| Formula | Space group | Theory | Optical index n |
|---|---|---|---|
| NaCaGeO3(OH) | P212121 | ML-HSE06 hybrid DFT | 1.666 |
| Ba3(AsSe4)(AsO4) | P-1 | ML-HSE06 hybrid DFT | 2.10 |